These calculated values have been blurred a little, so none is exact.

Result for the In0.5Al0.5P/In0.5Ga0.5P(001) heterojunction with an interfacial Bi_P defect (sheet concentration of 1.55×10¹⁴ atoms/cm²), approximate r2SCAN level, energy to transfer the dopant from the In0.5Al0.5P interior to the interface: about -0.23 eV.
[approximate HSE06 with spin–orbit coupling] The E_v(Al0.875Ga0.125As0.3125P0.6875) - E_v(GaP) for Al0.875Ga0.125As0.3125P0.6875/GaP, strained to GaP (001) is -0.5 eV.
For the Mg–C complex (Mg_Si–C_N) in beta-silicon nitride (remark: C_N–Mg_Si can rearrange into a lower defect), the (2+/+) double donor level above the valence band at the approximate HSE06 level of theory is 0.14 eV.
With exchange and correlation described by approximate r2SCAN, the single-vacancy formation energy for vacancy-mediated Au diffusion on the Al sublattice in aluminum (Al) (Fm-3m, fcc) is 1.05 eV.
If you need the energy to transfer the dopant from the In0.5Ga0.5As interior to the interface for Ga- or In-site Sn at the In0.5Ga0.5As-on-InP(001) interface (sheet concentration of 0.72×10¹⁴ atoms/cm²), approximate r2SCAN gives 0.1 eV.
For a vertical PtSe2/SnS2 heterostructure of monolayers, the E_c(PtSe2) - E_c(SnS2) at the approximate r2SCAN+rVV10 with HSE06 band edges level of theory is 0.82 eV.
The approximate r2SCAN+rVV10 data give the separation work for the cubic PbSe (100)/hexagonal LiO (10-12) interface as about 0.8 J m-2.
Note that the approximate r2SCAN ΔE_seg (bulk Si → interface) for Si0.75Ge0.25 on (110) Si with Ga substitution for either Ge or Si at the interface (sheet concentration of 0.6×10¹⁴ atoms/cm²) (remark: the alloy is an ordered stand-in) is about -0.1 eV.
System: the Ir host with Br solute at T = 400 K; functional: approximate r2SCAN; GB segregation free energy: -2.0 eV.
Q: What is the approximate r2SCAN (Ansatz, on a learned potential's structure, grain ang: 15, mesh ang: 32, relaxed ang: 11) segregation energy normalized by the number of defects for the Cu Σ11(332) grain boundary with C at interstitial site 1 and O substituted at the loose site? A: -0.9 eV.
The approximate r2SCAN (VASP, on a learned potential's structure, cutoff ev: 450, mesh ang: 45) segregation energy normalized by the number of defects for a Σ17(530) grain boundary in Cu with S for its tight atom is -0.74 eV.
The value we adopt for the approximate dielectric-dependent hybrid with spin–orbit coupling E_c(KNbO3) - E_c(LaAl0.75Y0.25O3) of LaY0.25Al0.75O3/KNbO3, strained to SrTiO3 (001) (remark: this method failed a lab check: barrier for electrons) is about -3.40 eV.
Note that the approximate r2SCAN+rVV10 with HSE06 band edges E_v(HfS3) - E_v(ZrNBr) for a vertical ZrNBr/HfS3 heterostructure of monolayers (remark: this method failed a lab check: barrier for holes) is 0.21 eV.
Property: n-SBH change; system: interstitial As in the amorphous film of an a-Ti0.50Si0.50/Si contact (site 2, 3 Ti and 7 Si neighbors, wide sample 2); approximate r2SCAN (VASP, relaxed) value: about 0.0 eV.
The approximate r2SCAN with HSE06 band edges number for the p-type Schottky barrier of the a-ZrO2–crystalline Zr3WN4 interface, interfacial oxygen 7 nm⁻² (remark: a learned potential made the glass; doubtful) is 3.60 eV.
The entry for H migration by the interstitial mechanism in Al2O3 (C2/m, θ-phase, charge +1) records the approximate r2SCAN migration barrier E_m in the [0 1 0] direction as 0.01 eV.
This section concerns the N–Ge complex (N_O–Ge_Y) in cubic yttria (remark: Ge_Y–N_O(+5) may not be converged), whose (5+/4+) transition level above the valence band in approximate r2SCAN is -0.63 eV.
The approximate HSE06 with spin–orbit coupling value of the E_c(In0.9375Al0.0625Sb) - E_c(In0.75Al0.25Sb) for Al0.25In0.75Sb/Al0.0625In0.9375Sb, strained to In0.9375Al0.0625Sb (001) is -0.03 eV.
